{"formula": "Hf₃Te₂(001)/In(101) interface", "xc": "ML-r²SCAN+rVV10", "remark": "this method failed a lab check", "interfacial work of separation [J/m2]": 0.5}
{"formula": "MgNdO₆SiY", "sg": "P2₁", "case": "Oᵢ", "xc": "ML-r²SCAN with HSE06 band edges", "remark": "further charges may be stable; 4f levels left out", "(0/-1) CTL above the VBM [eV]": 3.3}
{"formula": "Lu₃Ru₂Si₃", "sg": "Cmcm", "xc": "ML-r²SCAN", "formation energy from the elements [eV/atom]": -0.9}
{"formula": "amorphous Mg55Fe45 oxide", "xc": "ML-r²SCAN with HSE06's shift", "remark": "a learned potential made the glass; this method failed a lab check", "predicted Tauc-plot optical bandgap [eV]": 4.0}
{"formula": "Cu₃Au(111)/monolayer MoSe₂ junction", "xc": "ML-r²SCAN+rVV10 with HSE06 band edges", "remark": "this method failed a lab check", "E_c − E_F at the interface [eV]": 0.6}
{"formula": "F₆Li₂MgMn", "sg": "P-1", "xc": "ML-r²SCAN+U, with HSE06's ε∞", "ε(0)": 7}
{"formula": "Bi(0001) coating on orthorhombic perovskite-structured NaTaO₃(010)", "xc": "ML-r²SCAN+rVV10 with HSE06 band edges", "E_c − E_F at the interface [eV]": 1.1}
{"formula": "aragonite-type europous carbonate", "case": "Vac(Eu), in the growth that favours it most", "xc": "ML-r²SCAN with HSE06 band edges", "remark": "further charges may be stable", "defect formation energy at mid-gap [eV]": 0.4}
{"formula": "BeO₃Sr₂", "sg": "C2/c", "xc": "ML-r²SCAN+rVV10", "effective mass of a hole (m*_h) [m_e]": 3.1}
{"formula": "a-S₃₄Se₂₃Sb₂₂Te₂₁", "xc": "ML-r²SCAN+rVV10", "remark": "a learned potential made the glass", "density ρ [g/cm^3]": 4.6}
{"formula": "W(110) coating on Sc-terminated aluminium diboride-structured ScB₂(0001)", "xc": "ML-r²SCAN+rVV10", "remark": "this method failed a lab check", "interfacial work of separation [J/m2]": 4.1}
{"formula": "a-Te₆₀Ga₃₃Ge₇", "xc": "ML-r²SCAN+D3", "remark": "a learned potential made the glass", "predicted band gap excluding tail states [eV]": 1.2}
{"formula": "Ca₈Co₂Ni", "sg": "C2/m", "xc": "ML-r²SCAN", "B_0 [GPa]": 24}
{"formula": "La2O2S", "sg": "P-3m1", "case": "at 300 K", "xc": "ML-r²SCAN", "lattice contribution to thermal conductivity in the isotopically pure limit [W m⁻¹ K⁻¹]": 11}
{"formula": "amorphous Ge₀.₇₃Y₀.₁₄La₀.₁₃OxNy (N/(N+O) = 0.29)", "xc": "ML-r²SCAN", "remark": "a learned potential made the glass", "ΔE_form [eV/atom]": -2.0}
{"formula": "Li₈P₄Ti(101)", "sg": "P4₂mc", "xc": "ML-r²SCAN", "ionisation energy [eV]": 3.7}
{"formula": "monolayer TiS3 on Cu(111)", "xc": "ML-r²SCAN+rVV10", "unrelaxed W_sep [J/m2]": 1.3}
{"formula": "Al₃Pd₂Zr", "sg": "P6/mmm", "xc": "ML-r²SCAN", "shear modulus [GPa]": 82}
{"formula": "Ba4Zn2Ga", "sg": "R-3m", "xc": "ML-r²SCAN", "predicted band gap [eV]": 0.0}
{"formula": "Al2Ga4Ru3O15", "sg": "Pnnm", "xc": "ML-r²SCAN", "ε(0)": 13}
{"formula": "1T-TaSe₂/monolayer PtS₂ junction", "xc": "ML-r²SCAN+rVV10", "unrelaxed W_sep [J/m2]": 0.3}
{"formula": "Ag₂In₃Sr", "sg": "C2/m", "xc": "ML-r²SCAN", "free-carrier plasma frequency [eV]": 4.3}
{"formula": "a-SiO₂–B₂O₃–GeO₂ (61.7 mol% SiO₂, 23.5 mol% B₂O₃, 14.8 mol% GeO₂)", "xc": "ML-r²SCAN+rVV10", "remark": "a learned potential made the glass", "per-atom formation energy [eV/atom]": -2.7}
{"formula": "Na2Ge2Se5", "sg": "Cmcm", "case": "(010) surface", "xc": "ML-r²SCAN+rVV10", "ionisation energy [eV]": 5.5}
{"formula": "MoNbZr(11-20)", "sg": "P3m1", "xc": "ML-r²SCAN", "work function φ [eV]": 4.3}
{"formula": "KTa0.5Sb0.5O3/PbHfO3 on PbHfO3(001)", "xc": "an ML model of a dielectric-dependent hybrid with spin–orbit coupling", "remark": "this method failed a lab check", "valence band step from PbHfO₃ to KTa₀.₅Sb₀.₅O₃ [eV]": -1.1}
{"formula": "Br₃In₄O₁₀Sn₈", "sg": "P-6", "case": "neutral Vac(O), O-rich", "xc": "ML-r²SCAN", "formation energy [eV]": 3.2}
{"formula": "Mn₃Na₂S₄", "sg": "Ibam", "case": "at 300 K", "xc": "ML-r²SCAN+rVV10", "lattice contribution to thermal conductivity in the isotopically pure limit [W m⁻¹ K⁻¹]": 1.5}
{"formula": "DyGe₃Mo", "sg": "Cmmm", "xc": "ML-r²SCAN", "remark": "4f levels left out", "predicted band gap [eV]": 0.0}
{"formula": "TiAl(101) on KBr(110) (rock salt structure)", "xc": "ML-r²SCAN+rVV10 with HSE06 band edges", "E_c − E_F at the interface [eV]": 1.4}
{"formula": "As₂RaZn₂", "sg": "I4/mmm", "case": "neutral Vac(Ra), Ra-rich", "xc": "ML-r²SCAN", "formation energy [eV]": 3.4}
{"formula": "In₀.₆₈₇₅Al₀.₁₈₇₅Ga₀.₁₂₅P/In₀.₀₆₂₅Ga₀.₉₃₇₅As heterojunction on a (001) InP substrate", "xc": "ML-HSE06 with spin–orbit coupling", "remark": "this method failed a lab check", "valence band step from In₀.₀₆₂₅Ga₀.₉₃₇₅As to In₀.₆₈₇₅Al₀.₁₈₇₅Ga₀.₁₂₅P [eV]": -0.6}